ML estimates for real and hypothetical materials (not first-principles results)

Compound; Space group; Case; Method; Result
BeZn2O3; Cmc21; (1 1 0) surface plane, from the bulk band edges; ML-HSE06; ionization potential 7.30 eV
AlAs; P63mc; neutral vacancy on the As sublattice (V_As), μ_As at the As-rich limit; ML-r2SCAN+rVV10; formation energy E_f 4.72 eV